ML estimates for real and hypothetical materials (not simulated directly).

We ran ML-DFT-r2SCAN on the crystalline RhW/HfO₂ interface (remark: a learned potential made the glass) and found that its unrelaxed Wad is 2.60 J/m^2.
We ran ML-DFT-r2SCAN on HfTa on amorphous SiO2 (remark: a learned potential made the glass) and found that its unrelaxed Wad is 3.14 J/m^2.
When the crystalline Mo₃ScN₄/HfO₂ interface is calculated with ML-DFT-r2SCAN (remark: a learned potential made the glass), the unrelaxed Wad is 2.17 J/m^2.
We ran ML-DFT-r2SCAN on the crystalline OsN/HfO₂ interface (remark: a learned potential made the glass) and found that its unrelaxed Wad is 1.95 J/m^2.
We ran ML-DFT-r2SCAN on the Ta₃Ca/Al₂O₃ interface (remark: a learned potential made the glass) and found that its unrelaxed Wad is 2.34 J/m^2.
We ran ML-DFT-r2SCAN on the Cr₃Pb/Al₂O₃ interface (remark: a learned potential made the glass) and found that its unrelaxed Wad is 0.40 J/m^2.
When the Ga₃Al/HfO₂ interface, with 7 interfacial O atoms per nm² is calculated with ML-DFT-r2SCAN (remark: a learned potential made the glass), the unrelaxed Wad is 3.64 J/m^2.
When the Ti₃Sn/SiO₂ interface is calculated with ML-DFT-r2SCAN (remark: a learned potential made the glass), the unrelaxed Wad is 0.99 J/m^2.
We ran ML-DFT-r2SCAN on the crystalline CuIr/HfO₂ interface, with 4.5 interfacial O atoms per nm² (remark: a learned potential made the glass) and found that its unrelaxed Wad is 1.99 J/m^2.
We ran ML-DFT-r2SCAN on the crystalline Nb₃HfC₄/ZrO₂ interface (remark: a learned potential made the glass) and found that its unrelaxed Wad is 1.91 J/m^2.
We ran ML-DFT-r2SCAN on the PtMn/ZrO₂ interface (remark: a learned potential made the glass) and found that its unrelaxed Wad is 2.05 J/m^2.
We ran ML-DFT-r2SCAN on the crystalline TiRuC₂/HfO₂ interface (remark: a learned potential made the glass) and found that its unrelaxed Wad is 1.57 J/m^2.
We ran ML-DFT-r2SCAN on RuMo on amorphous HfO2 (remark: a learned potential made the glass) and found that its unrelaxed Wad is 2.54 J/m^2.
We ran ML-DFT-r2SCAN on the crystalline Ir₃Ti/ZrO₂ interface (remark: a learned potential made the glass) and found that its unrelaxed Wad is 3.15 J/m^2.
We ran ML-DFT-r2SCAN on the crystalline AlCa/HfO₂ interface, with 2 interfacial O atoms per nm² (remark: a learned potential made the glass) and found that its unrelaxed Wad is 2.86 J/m^2.
When the Mo₃La/ZrO₂ interface, with 7 interfacial O atoms per nm² is calculated with ML-DFT-r2SCAN (remark: a learned potential made the glass), the unrelaxed Wad is 3.28 J/m^2.
We ran ML-DFT-r2SCAN on the CdTc/HfO₂ interface, with 7 interfacial O atoms per nm² (remark: a learned potential made the glass) and found that its unrelaxed Wad is 2.57 J/m^2.
When Ti3La on amorphous HfO2 is calculated with ML-DFT-r2SCAN (remark: a learned potential made the glass), the unrelaxed Wad is 3.23 J/m^2.
When the Ir₃Y/ZrO₂ interface is calculated with ML-DFT-r2SCAN (remark: a learned potential made the glass), the unrelaxed Wad is 3.19 J/m^2.
When the largely disordered SrZr/ZrO₂ interface is calculated with ML-DFT-r2SCAN (remark: a learned potential made the glass), the unrelaxed Wad is 3.89 J/m^2.
When the crystalline Zr₃Sc/HfO₂ interface is calculated with ML-DFT-r2SCAN (remark: a learned potential made the glass), the unrelaxed Wad is 4.08 J/m^2.
When the crystalline W₃TaC₄/Al₂O₃ interface is calculated with ML-DFT-r2SCAN (remark: a learned potential made the glass), the unrelaxed Wad is 1.25 J/m^2.
We ran ML-DFT-r2SCAN on the Pt₃Cd/HfO₂ interface (remark: a learned potential made the glass) and found that its unrelaxed Wad is 1.38 J/m^2.
We ran ML-DFT-r2SCAN on crystalline Ni3Mo on amorphous Al2O3 with 7 O/nm² between them (remark: a learned potential made the glass) and found that its unrelaxed Wad is 2.03 J/m^2.
We ran ML-DFT-r2SCAN on Bi3Sc on amorphous ZrO2 (remark: a learned potential made the glass) and found that its unrelaxed Wad is 1.49 J/m^2.
We ran ML-DFT-r2SCAN on the crystalline MoTiC₂/HfSiO₄ interface, with 7 interfacial O atoms per nm² (remark: a learned potential made the glass) and found that its unrelaxed Wad is 1.62 J/m^2.
We ran ML-DFT-r2SCAN on the Bi₃Co/Al₂O₃ interface (remark: a learned potential made the glass) and found that its unrelaxed Wad is 0.17 J/m^2.
When the crystalline NbScN₂/SiO₂ interface is calculated with ML-DFT-r2SCAN (remark: a learned potential made the glass), the unrelaxed Wad is 1.10 J/m^2.
When the Pd₃Ti/ZrO₂ interface is calculated with ML-DFT-r2SCAN (remark: a learned potential made the glass), the unrelaxed Wad is 1.98 J/m^2.
When CaRe on amorphous SiO2 is calculated with ML-DFT-r2SCAN (remark: a learned potential made the glass), the unrelaxed Wad is 2.47 J/m^2.
We ran ML-DFT-r2SCAN on the Re₃Bi/Al₂O₃ interface (remark: a learned potential made the glass) and found that its unrelaxed Wad is 0.15 J/m^2.
We ran ML-DFT-r2SCAN on the Ta₃Lu/SiO₂ interface (remark: a learned potential made the glass) and found that its unrelaxed Wad is 2.86 J/m^2.